# Machine-learning estimates for real and hypothetical materials

ML-HSE06, on the structure from r2SCAN run on Al2YLaO6 [P63cm] finished: HSE06 electronic dielectric constant = 3.5
ML-r2SCAN run on Ir2Sn4Fe8Ta [P4/nbm] finished: plasma frequency ωp = 2.8 eV